Surrogate-model predictions

{"compound": "tetragonal In(001)/hexagonal Nb₃S₄(112̄0) interface", "method": "ML-r2SCAN+rVV10", "work of separation [J/m²]": 0.93}
{"compound": "interface between W(110) and Nb₂C(011̄2) (anti-CdI2 type)", "method": "ML-r2SCAN+rVV10", "remark": "this method has passed no lab check, and failed one on pairs that react", "work of separation [J/m²]": 4.2}
{"compound": "P4/nmm HfSiS(001) on Pm-3m TlCl(100)", "method": "ML-r2SCAN+rVV10", "remark": "this method failed a lab check: work of separation", "work of separation [J/m²]": 0.23}
{"compound": "orthorhombic MoP₂(021)/rhombohedral As(0001) interface", "method": "ML-r2SCAN+rVV10", "work of separation [J/m²]": 1.17}
{"compound": "cubic Au(111)/hexagonal Cr₂AlC(0001) interface", "method": "ML-r2SCAN+rVV10", "work of separation [J/m²]": 3.8}
{"compound": "cubic Si(100)/monoclinic Gd₃BiO₃(100) interface", "method": "ML-r2SCAN+rVV10", "work of separation [J/m²]": 1.83}
{"compound": "orthorhombic InSbS₃(001)/tetragonal InGaSb₂(100) [zincblende (110)] interface", "method": "ML-r2SCAN+rVV10", "work of separation [J/m²]": 0.28}
{"compound": "P4/mmm Ba2Nb5O9(001) on Pm-3m SrTiO3(110)", "method": "ML-r2SCAN+rVV10", "remark": "this method failed a lab check: work of separation", "work of separation [J/m²]": 1.13}
{"compound": "hexagonal TaSi₂(101̄1)/InSe(0001) (P6₃/mmc) interface", "method": "ML-r2SCAN+rVV10", "remark": "this method failed a lab check: work of separation", "work of separation [J/m²]": 0.54}
{"compound": "P-6m2 MoC(10-10) on Fd-3m Ti2C(110)", "method": "ML-r2SCAN+rVV10", "work of separation [J/m²]": 4.44}
{"compound": "P6/mmm YSi2(10-10) on Pnma TlAgTe(100)", "method": "ML-r2SCAN+rVV10", "remark": "this method failed a lab check: work of separation", "work of separation [J/m²]": 0.63}
{"compound": "tetragonal CuMnAs(100)/orthorhombic Bi₂O₂S(110) interface", "method": "ML-r2SCAN+rVV10", "remark": "this method failed a lab check: work of separation", "work of separation [J/m²]": 1.23}